Rough figures, taken from calculations and perturbed at random.

Within the approximate DFT (r2SCAN) approximation, the segregation energy (from the interior of Al0.25Ga0.75N) for H as an interstitial at the interface of Al0.25Ga0.75N on GaN(0001) (2.85×10¹⁴ per cm²) takes the value -0.1 eV.
For reference, the approximate r2SCAN+rVV10 with HSE06 band edges hole barrier for Mn3Ga(001) on an AlSb(100) substrate (remark: this method failed a lab check: a barrier's change between two metals on one substrate) is about 0.43 eV.
The approximate r2SCAN (VASP, unrelaxed, k points: 2) data give the segregation energy from the bulk for P for Si in plane 5 (site 1, with 4 Si as neighbours) at a contact of amorphous Ti0.33Si0.67 on Si, sample 1 as -0.21 eV.
Result for substitutional Pb on Ge or Si sites at the Si0.5Ge0.5/Ge(001) interface (1.55×10¹⁴ per cm²) (remark: the alloy is an ordered stand-in), approximate hybrid DFT (HSE06) level, partition energy (inside Si0.5Ge0.5 less inside Ge): about 0.0 eV.
When In substituting for Ge in plane 4 (site 3, 2 Ge and 2 Si neighbors) at the a-Ti0.50(Si,Ge)0.50/Si0.5Ge0.5 interface, sample 10 is treated with approximate HSE06 (VASP, unrelaxed, k points: 2, spin orbit: False), the shift of the electron barrier is about 0.57 eV.
For reference, the approximate DFT (r2SCAN) migration barrier (along [0 1 0]) for Va(Ni)-mediated Nb(Ni) diffusion in NiSi (nickel silicide) (Pnma, no. 62, orthorhombic) is about 2.24 eV.
Approximate r2SCAN+rVV10 with HSE06 band edges | C2/m CuAl(11-2) on I-42d ZnCN2(110) (remark: this method failed a lab check: a barrier's change between two metals on one substrate) | hole barrier | about 3.34 eV
Q: What is the approximate r2SCAN+rVV10 with HSE06 band edges valence offset (film less substrate) for a film of Bi2TeO6(010) on tetragonal ZrO2(100)? A: 0.84 eV.
Result for the As(Si) defect in alpha-quartz SiO2, approximate hybrid DFT (HSE06) level, transition level above valence band (+1/-1): about 4.60 eV.
The predicted transition level above valence band (+1/0) for the Ti(Mg)–Va(O) pair in MgO (magnesium oxide) (Fm-3m, no. 225), using approximate DFT (r2SCAN), is 3.12 eV.
